Surrogate-model predictions

formula  method  remark  work of separation [J/m²]
Pm-3m SmRh(100) on Fm-3m CeO2(111)  estimated r2SCAN+rVV10  this method failed a lab check: work of separation  2.52
cubic V3Si(111)/anti-K2NiF4-type Ca4Bi2O(001)  estimated r2SCAN+rVV10  this method failed a lab check: work of separation  1.38
Fm-3m HfN(100) on Fm-3m BaTe(100)  estimated r2SCAN+rVV10  this method failed a lab check: work of separation  0.72
Fd-3m SrPd2(111) on P63/mmc Co(0001)  estimated r2SCAN+rVV10  -  2.07
CsCl-type TiRe(110)/hexagonal Dy(10-10)  estimated r2SCAN+rVV10  -  3.34
orthorhombic SrSn(001)/monoclinic MgWO4(010)  estimated r2SCAN+rVV10  this method failed a lab check: work of separation  0.56
cubic PbTiO3(100)/orthorhombic Cs2S3(010)  estimated r2SCAN+rVV10  -  0.66
hexagonal MoP(10-11)/tetragonal Ti2N(110)  estimated r2SCAN+rVV10  -  4.48
monoclinic TaTe2(20-1)/cubic SnTe(110)  estimated r2SCAN+rVV10  this method failed a lab check: work of separation  0.38
I4/mcm Mo5Si3(101) on Pnma MoGe2(001)  estimated r2SCAN+rVV10  -  3.76
monoclinic PbTi3O7(100)/cubic ZnS(110)  estimated r2SCAN+rVV10  -  0.82
R-3 Mo3Te4(01-12) on P-3m1 PtTe2(0001)  estimated r2SCAN+rVV10  -  0.28